# Values estimated by a neural network for known or invented materials (not first-principles results)

We ran ML-r²SCAN+rVV10 with HSE06 band edges on interstitial Ca in tetragonal K2CaYbBi2 (#115) (remark: further charges may be stable) and found that its (+1/0) charge transition level above the VBM is 1.39 eV.
When Ni substituting for Mg in orthorhombic Mg2ZnSe2S (#36) is calculated with ML-r²SCAN with HSE06 band edges (remark: further charges may be stable), the (+1/0) charge transition level above the VBM is 0.51 eV.
We ran ML-r²SCAN with HSE06 band edges on interstitial O in monoclinic NiP2O6 (nickel metaphosphate) (#15) (remark: further charges may be stable) and found that its (+1/0) charge transition level above the VBM is 1.40 eV.
We ran ML-DFT-HSE06 on P vacancy in IrPTe (Pbca) (remark: further charges may be stable) and found that its (+1/0) charge transition level above the VBM is 0.97 eV.
When Mn on Al's site in BiAlO3 (R3c) is calculated with ML-r²SCAN with HSE06 band edges (remark: further charges may be stable), the (+1/0) charge transition level above the VBM is 2.11 eV.
When F substituting for O in monoclinic LaNbO4 (lanthanum niobate) (#15) is calculated with ML-DFT-HSE06 (remark: further charges may be stable), the (+1/0) charge transition level above the VBM is 4.21 eV.
We ran ML-r²SCAN+rVV10 with HSE06 band edges on Si substituting for Ga in orthorhombic Ca2InGaTe5 (#36) (remark: further charges may be stable) and found that its (+1/0) charge transition level above the VBM is 0.92 eV.
We ran ML-DFT-HSE06 on Fe on Zr's site in NiZrO3 (Pnma) (remark: further charges may be stable) and found that its (+1/0) charge transition level above the VBM is 0.53 eV.
When interstitial O in rhombohedral Ca3La4O9 (#146) is calculated with ML-r²SCAN with HSE06 band edges (remark: further charges may be stable), the (+1/0) charge transition level above the VBM is 0.59 eV.
We ran ML-r²SCAN+rVV10 with HSE06 band edges on Sm on Ge's site in Cd2GeSiAs4 (I-4) (remark: further charges may be stable; 4f levels left out) and found that its (+1/0) charge transition level above the VBM is 0.08 eV.
When Ca substituting for S in monoclinic Al4(P2S6)3 (#5) is calculated with ML-r²SCAN+rVV10 with HSE06 band edges (remark: further charges may be stable), the (+1/0) charge transition level above the VBM is 1.49 eV.
When Zn substituting for Ti in orthorhombic Ti3O3N2 (#63) is calculated with ML-r²SCAN with HSE06 band edges (remark: further charges may be stable), the (+1/0) charge transition level above the VBM is 0.63 eV.
We ran ML-r²SCAN+rVV10 with HSE06 band edges on Cr substituting for Nb in triclinic Nb5Cd6Ag9Se12S8 (#2) (remark: further charges may be stable) and found that its (+1/0) charge transition level above the VBM is 0.07 eV.
When a Ga-on-As antisite in triclinic RbGaAs2O7 (#2) is calculated with ML-r²SCAN with HSE06 band edges (remark: further charges may be stable), the (+1/0) charge transition level above the VBM is 1.41 eV.
We ran ML-DD-RSH-CAM on a Mn-on-Te antisite in cubic Mn3TiTe4 (#215) (remark: further charges may be stable) and found that its (+1/0) charge transition level above the VBM is 0.77 eV.
We ran ML-r²SCAN+rVV10 with HSE06 band edges on F substituting for O in hexagonal HfO2 (hafnia) (#194) (remark: further charges may be stable) and found that its (+1/0) charge transition level above the VBM is 4.83 eV.
We ran ML-r²SCAN with HSE06 band edges on Br substituting for O in trigonal InGeO3 (#162) (remark: further charges may be stable) and found that its (+1/0) charge transition level above the VBM is 2.73 eV.
When O substituting for As in monoclinic zinc diarsenide is calculated with ML-DFT-HSE06 (remark: further charges may be stable), the (+1/0) charge transition level above the VBM is 0.14 eV.
When Nb on Ti's site in Sr3Ti2O7 (Fmm2) is calculated with ML-DD-RSH-CAM (remark: further charges may be stable), the (+1/0) charge transition level above the VBM is 4.34 eV.
When Sr substituting for Ag in monoclinic AgSnO(AsO4) (#15) is calculated with ML-DFT-HSE06 (remark: further charges may be stable), the (+1/0) charge transition level above the VBM is 2.31 eV.
We ran ML-r²SCAN with HSE06 band edges on O vacancy in HgCa2O3 (P4/nnc) (remark: further charges may be stable) and found that its (+1/0) charge transition level above the VBM is 1.34 eV.
When Sc substituting for Mg in trigonal SrMg2As2 (#164) is calculated with ML-DFT-HSE06 (remark: further charges may be stable), the (+1/0) charge transition level above the VBM is 1.79 eV.
When a Hg-on-Cu antisite in stannite-type Cu2HgSnS4 is calculated with ML-DFT-HSE06 (remark: further charges may be stable), the (+1/0) charge transition level above the VBM is 0.67 eV.
When S substituting for N in monoclinic Mg2NbN3 (#15) is calculated with ML-r²SCAN with HSE06 band edges (remark: further charges may be stable), the (+1/0) charge transition level above the VBM is 2.16 eV.